Surrogate-model predictions

Ir (111) (Fm-3m) deposited on TiB2 (0001) (P6/mmm) by surrogate r2SCAN+rVV10 -> separation work 6.76 J m⁻²
Sr (001)–KTaO3 (110) interface by surrogate r2SCAN+rVV10 (remark: this method failed a lab check: a work of adhesion's change between two substrates) -> ideal work of separation (W_sep) 1.15 J m⁻²
Hf2Ge (101) (I4/mcm) deposited on Ag2BaS2 (10-11) (P-3m1) by surrogate r2SCAN+rVV10 (remark: this method failed a lab check: work of separation) -> separation work 1.6 J m⁻²
Pm-3m NbO(100) on Fm-3m Pb(111) by surrogate r2SCAN+rVV10 -> separation work 2.1 J m⁻²